Predictions of a model fitted to DFT for possibly hypothetical materials:

With ML-r²SCAN+rVV10, we obtain for AgNH3I (space group P21/m, monoclinic) a hole eff. mass of 1.36 m_0.

With ML-r²SCAN+rVV10, we obtain for InGa2As3 (space group Cc) a hole eff. mass of 0.38 m_0.

With ML-r²SCAN+rVV10, we obtain for Ba2ScGaSe5 (space group Cmc21) a hole eff. mass of 1.09 m_0.

With ML-HSE06 with spin-orbit coupling where it matters, averaged at 300 K, over all directions, we obtain for SnAl2ZnMgSe3 (space group P21, monoclinic) (carriers: holes) a direction-averaged hole mass from HSE06 of 0.57 m_0.

With ML-r²SCAN+rVV10, we obtain for C5H12N2Cl (space group C2/c) a hole eff. mass of 7.9 m_0.

Calculations on EuK3Si2O7 (space group P63/mmc, hexagonal) with ML-r2SCAN yield a hole eff. mass of 5.8 m_0.

With ML-r2SCAN, we obtain for YDy3SrBa3Se10 (space group C2/c, monoclinic) a hole eff. mass of 0.79 m_0.

With ML-HSE06 with spin-orbit coupling where it matters, averaged at 300 K, over all directions, we obtain for CoSbS (cobalt antimony sulfide) (space group P213, cubic) a direction-averaged hole mass from HSE06 of 0.53 m_0.

Calculations on Na3Si(NO3)F6 (space group P-1) with ML-r2SCAN yield a hole eff. mass of 26.7 m_0.

Calculations on Zn5K2P4 (space group I4/mmm, tetragonal) with ML-r2SCAN yield a hole eff. mass of 0.62 m_0.

Calculations on C18H26Y2O10P2 (space group P-1, triclinic) with ML-r²SCAN+rVV10 yield a hole eff. mass of 8.9 m_0.

Calculations on ZnMgTe2 (space group C2, monoclinic) with ML-r²SCAN+rVV10 yield a hole eff. mass of 0.70 m_0.